# Machine-learning estimates (not first-principles results)

Na₂DyPrO₄ (sodium dysprosium praseodymium oxide) (P2/m, no. 10) / ML-r²SCAN+U / hole mass: 2.54 m_e
zinc fluoride (110) covered by sodium(110) / ML-r²SCAN+rVV10 (remark: this method failed a lab check) / work of separation: 1.04 J/m²
InP/In0.8125Al0.0625Ga0.125As on GaSb(001) / ML-HSE06 + spin-orbit coupling (remark: this method failed a lab check) / electron barrier from the first layer into the second: -0.38 eV
Th₂ZrTi₃N₅ (thorium zirconium titanium nitride) (Cmm2, no. 35) / ML-HSE06 / formation energy: -1.60 eV/atom
Fr₂Tl₂PbBr₆ (francium thallium lead bromide) (C2/m, no. 12) / ML-HSE06 / estimated band gap: 3.54 eV
(101) intermetallic LaNiRhAl₂ surface (P4/nmm, no. 129) / ML-RPBE / adsorption energy of H by RPBE: -0.61 eV
Fm-3m magnesium silicide (111)/R-3m Ba₂PCl(01-12) stack, fit 2 / ML-r²SCAN+rVV10 with HSE06 band edges / valence offset (film less substrate): 0.91 eV
tantalum in contact with SiGe(110) / ML-r2SCAN / interface energy: 0.37 J/m²